Surrogate-model predictions

Within ML-predicted r2SCAN+rVV10, Fm-3m Pb(100) on I4/m Nb4N5(100) is found to have a work of separation W_sep of 1.2 J/m^2.